Estimated by a model fitted to DFT

ML-estimated HSE06 predicts that a Be–Sc defect pair (Be$_{i}$–Sc$_{Si}$) in zircon-type ZrSiO$_4$ (remark: shallow levels aren't counted) has a transition level above valence band (+2/+1) of 0.08 eV.

estimated HSE06 gives a vacancy–Mo defect pair (V$_{Ga}$–Mo$_{Ga}$) in GaN a binding energy (positive if they attract) (Mo_Ga(+2) + v_Ga(0) → Mo_Ga–v_Ga(+2)) of 1.65 eV.

ML-estimated HSE06 predicts that a Co–Sc defect pair (Co$_{i}$–Sc$_{Mg}$) in MgO has a binding energy (positive if they attract) (Sc_Mg(+1) + Co_i(-1) → Sc_Mg–Co_i(0)) of 0.98 eV.

ML-HSE06 predicts that a K–Cr defect pair (K$_{i}$–Cr$_{i}$) in hexagonal La$_2$O$_3$ has a binding energy (positive if they attract) (between neutral defects) of 0.8 eV.

ML-HSE06 predicts that a S–C defect pair (S$_{O}$–C$_{O}$) in HfZrO$_4$ (Pc, No. 7) (ordered mixed crystal) (remark: shallow levels aren't counted) has a transition level above valence band (0/-2) of 3.71 eV.

ML-estimated HSE06 predicts that a Li–Al defect pair (Li$_{Zr}$–Al$_{Zr}$) in baddeleyite (ZrO$_2$) (remark: shallow levels aren't counted) has a transition level above valence band (-1/-2) of 1.33 eV.

estimated HSE06 gives an O–Mo defect pair (O$_{i}$–Mo$_{Ca}$) in α-CaF$_2$ (remark: shallow levels aren't counted) a transition level above valence band (+3/+2) of 0.4 eV.

ML-estimated HSE06 gives a N–Sn defect pair (N$_{i}$–Sn$_{La}$) in rhombohedral perovskite LaAlO$_3$ a binding energy (positive if they attract) (Sn_La(+1) + N_i(0) → Sn_La–N_i(+1)) of 0.7 eV.

surrogate HSE06 predicts that a vacancy–Mo defect pair (V$_{O}$–Mo$_{Ga}$) in beta-Ga$_2$O$_3$ has a binding energy (positive if they attract) (between neutral defects) of 0.4 eV.

ML-estimated HSE06 gives an O–La defect pair (O$_{i}$–La$_{Hf}$) in monoclinic HfO$_2$ (P2$_1$/c, No. 14) (remark: shallow levels aren't counted) a transition level below conduction band (-1/-3) of 3 eV.

ML-predicted r2SCAN gives Zn migration by the interstitial mechanism in SiGe (F-43m) (ordered zinc-blende, charge +1) a migration barrier of 0.48 eV.

ML-predicted HSE06 gives a W–N defect pair (W$_{Zn}$–N$_{S}$) in zinc-blende ZnS a binding energy (positive if they attract) (between neutral defects) of 2.94 eV.

ML-predicted HSE06 predicts that S on Si's site next to interstitial Co in diamond cubic Si (Fd-3m) has a binding energy (positive if they attract) (S_Si(0) + Co_i(+1) → S_Si–Co_i(+1)) of 0.9 eV.

surrogate HSE06 gives a Cl–Be defect pair (Cl$_{i}$–Be$_{C}$) in diamond (C) (remark: shallow levels aren't counted) a transition level above valence band (0/-1) of 2.09 eV.

estimated HSE06 gives Ca on Zn's site next to interstitial O in InGaZnO4 (P2/m) (an ordered alloy) a binding energy (positive if they attract) (Fermi level at mid-gap) of 0.23 eV.

ML-HSE06 predicts that Ag$_{i}$ migration in AlN (q = +2) has a migration barrier of 1.05 eV.

ML-predicted HSE06 predicts that Hf on Si's site next to Nb on Si's site in alpha-quartz SiO2 (P3221) has a binding energy (positive if they attract) (between neutral defects) of 0.23 eV.

ML-HSE06 gives an O–K defect pair (O$_{i}$–K$_{i}$) in 4H-SiC (P6$_3$mc, No. 186) a binding energy (positive if they attract) (K_i(+1) + O_i(0) → K_i–O_i(+1)) of 0.73 eV.

ML-estimated r2SCAN predicts that Cd$_{i}$ migration in rutile GeO$_2$ (q = 0) has a migration barrier of 0.4 eV.

estimated HSE06 gives a complex of a vanadium interstitial and B on the Ti site in anatase (TiO$_2$) (remark: shallow levels aren't counted) a transition level above valence band (+2/+1) of 2.88 eV.

ML-r2SCAN predicts that Al migration by the vacancy mechanism in ZrN (Fm-3m) (rock-salt, on N's site, paired with a vacancy of N) has a migration barrier of 4.04 eV.

surrogate HSE06 gives an O–Lu defect pair (O$_{N}$–Lu$_{Si}$) in β-Si$_3$N$_4$ a binding energy (positive if they attract) (Fermi level at the conduction band's bottom) of -0.53 eV.

ML-predicted HSE06 gives a Cr–Cr defect pair (Cr$_{i}$–Cr$_{i}$) in alpha-Al$_2$O$_3$ (R-3c, No. 167) a binding energy (positive if they attract) (Fermi level at the conduction band's bottom) of 0.94 eV.

surrogate HSE06 gives a Fe–C defect pair (Fe$_{Sn}$–C$_{O}$) in rutile SnO$_2$ a binding energy (positive if they attract) (between neutral defects) of 0.98 eV.